Within ML-r2SCAN+rVV10, In3Sb2S [Immm] is found to have a worst-axis resistivity scaling figure of merit ρ_0 × λ of 23.7 ×10⁻¹⁶ Ω m².

Within ML-r2SCAN+rVV10, Ba8P4Ir3Rh [P2_1/m] is found to have a worst-axis resistivity scaling figure of merit ρ_0 × λ of 232 ×10⁻¹⁶ Ω m².